Surrogate-model predictions

| compound | functional | remark | result |
|---|---|---|---|
| P42/mnm RuO2(101) on Pm-3m CuAu3(100) | ML-predicted r²SCAN+rVV10 | - | ideal work of separation (W_sep) 1.66 J m-2 |
| K₂Se₃(110) on a GeSb₂Te₄(0001) substrate | ML-predicted r²SCAN+rVV10 | - | ideal work of separation (W_sep) 0.25 J m-2 |
| AuZn(110) on a La₂BiO₂(101) substrate | ML-predicted r²SCAN+rVV10 | - | ideal work of separation (W_sep) 1.29 J m-2 |
| I4/mmm Ba3In2O6(001) on Pm-3m RbAu(110) | ML-predicted r²SCAN+rVV10 | - | ideal work of separation (W_sep) 0.47 J m-2 |
| TiAl(101)/Al-terminated AlB₂(0001) stack | ML-predicted r²SCAN+rVV10 | this method has passed no lab check, and failed one on pairs that react | separation work 3.15 J m-2 |
| Ho(0001) on a ScNi₂(111) substrate | ML-predicted r²SCAN+rVV10 | - | ideal work of separation (W_sep) 3.51 J m-2 |
| Fm-3m Cu(110) on Fm-3m CoO(100) | ML-predicted r²SCAN+rVV10 | this method failed a lab check: work of separation | ideal work of separation (W_sep) 1.37 J m-2 |
| Pm-3n Nb3Sn(100) on Pm-3m Cu3Au(100) | ML-predicted r²SCAN+rVV10 | - | ideal work of separation (W_sep) 3.62 J m-2 |
| MnPt(001) on a Pt₂Si(100) substrate | ML-predicted r²SCAN+rVV10 | - | ideal work of separation (W_sep) 3.65 J m-2 |
| hexagonal Co(10-10) on an AgScO₂(11-20) substrate | ML-predicted r²SCAN+rVV10 | this method failed a lab check: work of separation | ideal work of separation (W_sep) 1.35 J m-2 |
| CoAl(110)/β-silicon nitride-type Si₃N₄(10−10) stack | ML-predicted r²SCAN+rVV10 | this method failed its lab check | separation work 2.11 J m-2 |
| ScVO₄(100) on an YPO₄(100) substrate | ML-predicted r²SCAN+rVV10 | - | ideal work of separation (W_sep) 1.7 J m-2 |
| Hf(10-11) on a Hf₃Al₃C₅(0001) substrate | ML-predicted r²SCAN+rVV10 | - | ideal work of separation (W_sep) 3.83 J m-2 |
| LaS(100) on a TiO(20-1) substrate | ML-predicted r²SCAN+rVV10 | - | ideal work of separation (W_sep) 1.1 J m-2 |
| Pb(100) on a Cr₃C₂(001) substrate | ML-predicted r²SCAN+rVV10 | - | ideal work of separation (W_sep) 2.12 J m-2 |
| Bi₂Ir₂O₇(111) on a Sb₂Te₂Se(0001) substrate | ML-predicted r²SCAN+rVV10 | this method failed a lab check: work of separation | ideal work of separation (W_sep) 0.76 J m-2 |
| Nb₅Te₄(110) on a PaN(100) substrate | ML-predicted r²SCAN+rVV10 | - | ideal work of separation (W_sep) 1.45 J m-2 |
| Bi₂Te₃(0001) on a Bi₂S₃(100) substrate | ML-predicted r²SCAN+rVV10 | - | ideal work of separation (W_sep) 0.24 J m-2 |
| P4/mmm FePt(001) on P-6m2 LiPd(10-10) | ML-predicted r²SCAN+rVV10 | - | ideal work of separation (W_sep) 3.82 J m-2 |
| C2/c ZrMo2O8(20-1) on I4/mmm Dy2O2Te(101) | ML-predicted r²SCAN+rVV10 | - | ideal work of separation (W_sep) 1.15 J m-2 |
| NiSb(10-10) on a MgSiN₂(100) substrate | ML-predicted r²SCAN+rVV10 | this method failed a lab check: work of separation | ideal work of separation (W_sep) 0.99 J m-2 |
| Au(111) on a Ta₂Te₃(20-1) substrate | ML-predicted r²SCAN+rVV10 | - | ideal work of separation (W_sep) 0.76 J m-2 |
| VP(10-10) on a Ge(100) substrate | ML-predicted r²SCAN+rVV10 | this method failed a lab check: work of separation | ideal work of separation (W_sep) 1.76 J m-2 |
| Ta₅B₆(010) on a Ti₅Si₄(001) substrate | ML-predicted r²SCAN+rVV10 | - | ideal work of separation (W_sep) 4.58 J m-2 |